{"formula": "Sc₂Sb/AlGaSb₂ (001) contact", "xc": "ML-DFT (r2SCAN)", "interfacial energy [J m⁻²]": -0.05}
{"formula": "Lu₂Se₂Sn", "sg": "P4/mbm, #127", "case": "(201) slab", "xc": "ML-RPBE", "E_ad of N using RPBE [eV]": 0.05}
{"formula": "monolayer MoSSe (Se side down) on Td-WTe2", "xc": "ML-r²SCAN+rVV10 with HSE06 band edges", "remark": "this method failed a lab check", "n-type barrier height [eV]": 0.97}
{"formula": "GaSb/Ge heterostructure, strained to InP (110)", "xc": "ML-HSE06 + spin-orbit coupling", "remark": "this method failed a lab check", "band offset CBM(second layer) − CBM(first layer) [eV]": -0.63}
{"formula": "monolayer GaS/Sc (101̄0) interface", "xc": "ML-r²SCAN+rVV10", "unrelaxed W_sep [J m⁻²]": 6.75}
{"formula": "SnRbIBr₂", "sg": "P4/mmm, #123", "xc": "ML-r²SCAN+rVV10", "electron band mass [m_e]": 0.174}
{"formula": "AgMgInSe3", "sg": "I-42d", "case": "neutral Se vacancy, Se-rich", "xc": "ML-r²SCAN+rVV10", "defect formation enthalpy ΔH_f [eV]": 2.49}
{"formula": "W₂BiIn₂YO₁₂", "sg": "Pnma, #62", "xc": "ML-DFT (r2SCAN)", "remark": "without LO-TO splitting", "highest Γ-point phonon frequency [1/cm]": 875}